ML-G0W0 with spin-orbit coupling predicts that triclinic SrMgCu2Sb2 (No. 1) has an estimated bandgap of 0.39 eV.

ML-HSE06 with spin-orbit coupling predicts that orthorhombic FrCs9MgGa3Sb7 (No. 72) has an estimated bandgap of 1.18 eV.